Surrogate-model predictions for real and hypothetical materials:

Formula; Space group; Functional; Cell volume per atom [Å3/atom]
Ti3SbN; Cmcm; ML-r²SCAN; 15
Sn2N3I; C2/c; ML-r²SCAN; 24
Ba7As4O; C2/m; ML-r²SCAN+rVV10; 37
RbSc3Cr2O8(OH)6; R-3m; ML-r²SCAN; 12